About these data: all values are estimated by a machine-learned model of the named method and are neither calculated nor measured. Some random noise has been added.

The ML-predicted HSE06 hybrid DFT value of the association energy (isolated defects minus complex) for neutral pair from neutral constituents for Nb substituting for Ga next to the Fe interstitial in beta-Ga₂O₃ is -0.30 eV.
The ML-predicted HSE06 hybrid DFT data give the pair binding energy for neutral pair from neutral constituents (> 0 is attractive) for an interstitial Ti atom adjacent to an interstitial Fe atom in orthorhombic HfO$_{2}$ (Pca2$_{1}$) as 0.86 eV.
Checked the ML-predicted HSE06 hybrid DFT binding energy (positive if they attract) (between neutral defects) for a nearest-neighbor Pd_i–Pd_Zn pair in zinc-blende ZnSe and got 1.34 eV.
Q: What is the ML-predicted HSE06 hybrid DFT complex binding energy for neutral defects (isolated defects minus complex) for the Mn_Hf–Zn_i complex in hafnon (hafnium silicate)? A: 6.6 eV.
ML-predicted HSE06 hybrid DFT pairing energy (energy released on pairing) for neutral pair from neutral constituents for the Ge-Ba pair (GeGa–BaGa) in gallium(III) antimonide: 1.16 eV.
The entry for a C–Sb defect pair (C(O)–Sb(O)) in C-type Y2O3 records the ML-predicted HSE06 hybrid DFT binding energy for neutral pair from neutral constituents (positive = bound) as 2.0 eV.
Estimated binding energy (positive if they attract) (between neutral defects) for sodium replacing tungsten paired with bromine replacing sulfur in tungstenite (WS2) (#194) (ML-predicted HSE06 hybrid DFT): about 2.3 eV.
Using ML-predicted HSE06 hybrid DFT, we find that the binding energy (neutral pair from neutral constituents, positive = bound) for a pair made of a Fe interstitial defect and a P atom occupying an O lattice site (Fe_i–P_O) in wurtzite BeO is 6.4 eV.
